Estimates, from a fitted model

For each compound: ML-estimated C_12 [GPa]; ML-estimated highest zone-centre phonon frequency [cm-1]; ML-estimated melting temperature [K]; ML-estimated Debye characteristic temperature [K]; ML-estimated thermal conductivity λ [W/(m K)]
Y₃Zr₃Pd₄: 77, 200, 1400, 188, 6.6
rhombohedral Gd₀.₀₅Sm₀.₉₅ (R3̄m, No. 166): 23.9, 130, 1300, 165, 6.4
SbTe6Mo3: 39.5, 280, 1300, 195, 3.8
Mg₂Bi: 29.8, 230, 950, 207, 3.1
CeZn₂Co₂N: 90, 530, 1400, 329, 5.5
BaCr2: 17.2, 250, 1100, 177, 3.2
Zn₃Bi₄O₉: 53, 640, 1200, 276, 1.7
Ni₀.₉₇Zn₀.₀₃: 146, 300, 1600, 459, 130
CsGdO₂: 51, 430, 1900, 282, 2.2
Sr₂BiB₂AsO₉: 41.3, 1200, 1500, 385, 1.5
V₀.₈S₀.₂: 135, 450, 1900, 467, 6.4
B₂CDyW₂: 140, 900, 2600, 434, 22
VGe₂: 49.6, 290, 1400, 492, 10
rhombohedral LiClO₃ (R3̄c, No. 167): 17.2, 990, 510, 357, 1.8
Mo₃Sb₂.₃₃Te₄.₆₇: 41.8, 280, 1400, 210, 3.5
CrAl2Fe: 72, 370, 1500, 559, 10
tetragonal Zn₂Sn₀.₉₉Ir₀.₀₁O₄ (P4₁22, No. 91): 118, 690, 1800, 451, 5.9
Li₃PbI₅: 11.2, 230, 730, 134, 0.40
YNi₂B₂Ge: 122, 670, 1800, 455, 21
Ni₀.₆Pt₀.₄: 173, 260, 1700, 335, 90
KCsCl₂: 7.9, 140, 920, 176, 1.4
TmNi₈CuGe₄: 122, 320, 1400, 357, 10
Lu0.6Ca0.4Ni2B2C: 141, 1100, 2000, 423, 21
tetragonal CdAl₂ (I4₁/acd, No. 142): 53, 250, 790, 297, 100
Hf0.65Y0.35O1.909: 107, 800, 2700, 480, 2.9
Cd₂In₂O₅: 127, 600, 1700, 329, 7.4
N₂Sr₃: 42.5, 430, 1500, 292, 2.4
In₃Mo₅: 116, 280, 1700, 330, 14
cubic Cu₀.₉₄Ga₀.₀₆ (Fm3̄m, No. 225): 119, 260, 1200, 341, 160
NaTl3F4: 20.4, 290, 670, 156, 0.71
Mg0.99Mn0.01O2H2: 42.6, 4000, 1000, 576, 16
NiB₂GeO₆: 141, 1300, 1500, 740, 10